Within ML-r2SCAN + SOC, RbNa2Ag3As2 (R-3m) is found to have a valence-band spin-splitting coefficient α of 0.0000 eV Å. Within ML-r²SCAN, CaAsP (C2, no. 5) is found to have a r2SCAN band gap without spin-orbit coupling of 0.63 eV. Within ML-r²SCAN, Zr3TiTe2 (P4mm) is found to have a DOS(E$_F$) of 0.580 per eV per atom. ScAlAsO (P4/nmm, no. 129) was studied in ML-r²SCAN, where its volume per atom equals 16.7 A^3/atom. Mg$_4$HgTe$_2$Se$_3$ (P1, no. 1) was studied in ML-r2SCAN+rVV10 and r2SCAN, where its maximum energy harvesting figure of merit equals 1.04 GPa. AgMnSbS$_3$ (Pbcm, no. 57) was studied in ML-r²SCAN, where its elastic stiffness C33 equals 86 GPa. Within ML-r2SCAN with HSE06 band edges, Sr/β-Ga$_2$O$_3$(001) (remark: this method failed a lab check) is found to have a p-type Schottky barrier of 4.37 eV. Within ML-r2SCAN+rVV10 shifted to the HSE06 gap, K$_2$Cu$_2$SeS (Amm2, no. 38) is found to have a long-wavelength limit of the optical refractive index n$_∞$ of 2.05.